Properties predicted by machine learning (not simulated directly)

* monoclinic TaCrSeBr6 (C2/c): ML-r2SCAN meta-GGA shear modulus 6.5 GPa
* tetragonal NaMgSb (P4/nmm): ML-r2SCAN meta-GGA shear modulus 17.8 GPa
* triclinic Co2(SO4)3 (P-1): ML-r²SCAN+rVV10 shear modulus 28.4 GPa
* tetragonal Mg4AlGaMo3Rh3 (I4/mmm): ML-r2SCAN meta-GGA shear modulus 72 GPa
* trigonal TmLu3Al8 (P3m1): ML-r2SCAN meta-GGA shear modulus 70 GPa
* tetragonal AlPaO4 (I-4m2): ML-r2SCAN meta-GGA shear modulus 71 GPa
* trigonal Sr3Cu2Al9 (P312): ML-r2SCAN meta-GGA shear modulus 41.5 GPa
* orthorhombic V6WRu5 (Cmmm): ML-r2SCAN meta-GGA shear modulus 112 GPa
* monoclinic Ca8IrAl2 (C2/m): ML-r2SCAN meta-GGA shear modulus 15.7 GPa
* hexagonal Mn2IrN (P-6m2): ML-r2SCAN meta-GGA shear modulus 120 GPa
* C17H15N5O2 (P1): ML-r2SCAN meta-GGA shear modulus 4.79 GPa
* Sr2Hf3Ta5O12 (Cm): ML-r2SCAN meta-GGA shear modulus 109 GPa
* tetragonal CaCu2GeS4 (I-42m): ML-r²SCAN+rVV10 shear modulus 15.3 GPa
* cubic CdGa2S4 (Fd-3m): ML-r²SCAN+rVV10 shear modulus 28.3 GPa
* AuPd4Cd (F-43m): ML-r2SCAN meta-GGA shear modulus 41.9 GPa
* monoclinic Na2Mg4GaAuSe8 (C2): ML-r²SCAN+rVV10 shear modulus 11.5 GPa